Surrogate-model predictions

diamond-cubic germanium (space group Fd-3m), Ge-vacancy-assisted migration of Ge-site W, q=-2 | ML-r2SCAN | migration barrier 1.58 eV
BN (space group F-43m), Ca on B's site next to P on N's site | estimated HSE06 (remark: shallow levels aren't counted) | transition level ε(0/1-) measured from the VBM 2.44 eV
tungstenite (tungsten disulfide) (space group P6<sub>3</sub>/mmc), S–Mg complex (S<sub>i</sub>–Mg<sub>W</sub>) | ML-predicted HSE06 | pair binding energy (Fermi level in the middle of the gap, positive = bound) 0.73 eV
SiC (space group F-43m), Ta migration by the interstitial mechanism, 3C, charge +5 | surrogate r2SCAN | migration barrier 3.26 eV
polar orthorhombic hafnium oxide (space group Pca2<sub>1</sub>), migration of the Pd interstitial, q=+4 | ML-r2SCAN | migration barrier 2.94 eV
β-Ga2O3 (space group C2/m), vacancy of Ga next to a vacancy of Ga | ML-estimated HSE06 (remark: shallow levels aren't counted) | transition level ε(0/2-) measured down from the CBM 2.28 eV
zinc-blende boron arsenide, K–Li complex (K<sub>i</sub>–Li<sub>B</sub>) | ML-estimated HSE06 | pair binding energy (Fermi level in the middle of the gap, positive = bound) 1.43 eV
zinc-blende indium phosphide, Li–Se complex (Li<sub>i</sub>–Se<sub>P</sub>) | estimated HSE06 | pair binding energy (Fermi level at the conduction band minimum, positive = bound) -0.4 eV